Estimated by a model fitted to DFT

Within estimated HSE06, Hf on Al's site next to interstitial Al in wurtzite AlN (remark: shallow levels aren't counted) is found to have a ε(+1/0) above the valence band maximum of 4.43 eV.

Na on Ga's site next to Si on Ga's site in β-Ga2O3 was studied in estimated HSE06, where its pair binding energy at total charge +1 equals 0.48 eV.

Within surrogate HSE06, the Ca-on-Zr substitution adjacent to Fe at a site normally held by Zr in m-ZrO2 (remark: shallow levels aren't counted) is found to have a position of the -1/-2 level above the VBM of 1.71 eV.

As_O with a neighbouring V_O carrying total charge +1 in HfSiO4 (zircon-type) was studied in ML-r2SCAN, where its diffusion barrier equals 2.85 eV.

Within estimated HSE06, a single Hf atom replacing Ge paired with one Ti atom in place of a host Ge atom at nearest-neighbour distance in quartz-type GeO2 (remark: shallow levels aren't counted) is found to have a transition level above valence band (+1/0) of 0.59 eV.

Within ML-HSE06, Nb on W's site next to Ti on W's site in bulk 2H-WSe2 (remark: shallow levels aren't counted) is found to have a location of ε(-1/-2) above the valence band edge of 0.64 eV.

Within ML-estimated HSE06, F in place of one N atom next to interstitial N in wurtzite GaN (P63mc) (remark: shallow levels aren't counted) is found to have a ε(+2/+1) − E_V of 0.32 eV.

Within ML-predicted HSE06, the nearest-neighbour pair of the Fe interstitial and Fe on the Al sublattice in zinc-blende AlAs is found to have a binding energy, neutral complex from neutral partners of 0.93 eV.

Fe on Hf's site next to P on O's site in monoclinic HfO2 (P21/c) was studied in estimated HSE06 (remark: shallow levels aren't counted), where its ε(+4/+3) referenced to the valence band edge equals 1.53 eV.

The Be_Sn-H_i complex in rutile SnO2 (P42/mnm) was studied in ML-predicted HSE06 (remark: shallow levels aren't counted), where its ε(+2/+1) above the valence band maximum equals 0.03 eV.

Within ML-predicted HSE06, Zn at a site normally held by C next to P substituting for Si in 4H-SiC is found to have a binding energy (attraction positive) for P_Si(+1) + Zn_C(0) → P_Si–Zn_C(+1) of 1.08 eV.

Within surrogate HSE06, the Zn-on-C substitution and the Be-on-C substitution on neighbouring sites in diamond (remark: shallow levels aren't counted) is found to have a transition level below conduction band (+1/0) of 4.58 eV.

Sc on Si's site next to interstitial O in α-quartz SiO2 was studied in estimated HSE06, where its neutral binding energy equals 1.89 eV.

F occupying one Te site and one N atom in place of a host Te atom side by side in ZnTe (F-43m) was studied in estimated HSE06, where its energy released by the reaction F_Te(-1) + N_Te(-1) → F_Te–N_Te(-2) equals 0.02 eV.

Be at a Sc site paired with a Ge atom occupying a Sc site in cubic Sc2O3 (Ia-3) was studied in estimated HSE06, where its binding energy (positive if they attract) (between neutral defects) equals 4.17 eV.

Within ML-estimated HSE06, the Te_O substitutional defect and a single La atom replacing Zr side by side in HfZrO4 (Pc) (an ordered alloy) is found to have a complex binding energy for total charge +3 of 1.24 eV.

As on O's site next to interstitial vanadium (V, which isn't a vacancy) in wurtzite BeO (P63mc) was studied in surrogate HSE06, where its Eb (energy released on pairing) for Fermi energy at the conduction band edge equals -0.24 eV.

Within surrogate r2SCAN, mobile interstitial As in charge state -1 in ZnS (F-43m) (zinc-blende) is found to have a diffusion barrier of 0.89 eV.

Within surrogate r2SCAN, mobile interstitial Pt [+1] in rhombohedral LaAlO3 is found to have an energy barrier for diffusion (excluding formation) of 1.9 eV.

Within surrogate HSE06, the F_O substitutional defect as a nearest neighbour of a single Ag atom replacing Sn in alpha-SnO is found to have a binding energy (positive if they attract) (Ag_Sn(-1) + F_O(+1) → Ag_Sn–F_O(0)) of 0.48 eV.

Within estimated HSE06, As on interstitial sites with charge +3 in LiTaO3 (rhombohedral) is found to have a kinetic barrier to long-range diffusion of 1.82 eV.

Within ML-estimated HSE06, the W-on-Zr substitution adjacent to Na at a site normally held by Si in zircon, ZrSiO4 (remark: shallow levels aren't counted) is found to have a +2/+1 thermodynamic level below the CBM of 5.63 eV.

C on O's site next to interstitial O in bixbyite In2O3 was studied in ML-estimated HSE06, where its binding energy of the complex formed via C_O(+5) + O_i(0) → C_O–O_i(+5) equals 2.35 eV.

C on the La site paired with a Ta atom occupying a La site in hexagonal La2O3 (P-3m1) was studied in estimated HSE06 (remark: shallow levels aren't counted), where its thermodynamic charge transition level (-1/-3) from the valence band equals 4.14 eV.

Within ML-HSE06, the nearest-neighbour configuration of one Zn atom in place of a host Ga atom and Cr at an interstitial site in zinc-blende GaP (remark: shallow levels aren't counted) is found to have a transition level above valence band (0/-1) of 1.88 eV.

Within ML-predicted HSE06, a complex of substitutional Hf on the Cu sublattice and an extra, interstitial Li atom in cuprite Cu2O is found to have a pair binding energy (Hf_Cu(0) + Li_i(+1) → Hf_Cu–Li_i(+1)) of 0.23 eV.

Migration of interstitial Ca in MoS2 (P63/mmc) (bulk 2H, charge +2) was studied in estimated r2SCAN, where its migration barrier equals 1.35 eV.

Within ML-HSE06, Fe on Si's site next to N on O's site in Si2N2O (Cmc21) (remark: shallow levels aren't counted) is found to have a transition level below conduction band (+1/0) of 6.02 eV.

Vacancy-mediated P_Se (V_Se partner), q = 0 in ZnSe (F-43m) (zinc-blende) was studied in ML-estimated r2SCAN, where its activation energy for migration equals 1.99 eV.

Within surrogate HSE06, a Cu_i interstitial beside a Ga_O substitution in sapphire (Al2O3) (remark: shallow levels aren't counted) is found to have a position of the +7/+5 level above the VBM of 1.13 eV.

Within ML-HSE06, a nearest-neighbor pair of a Cl interstitial and Ga in place of one In atom in zinc-blende InP (remark: shallow levels aren't counted) is found to have a ε(+1/-1) − E_V of 0.9 eV.

Ge on Si's site next to Sr on Si's site in beta-Si3N4 (P63/m) was studied in estimated HSE06 (remark: shallow levels aren't counted), where its CBM-referenced depth of ε(-1/-2) equals 3.57 eV.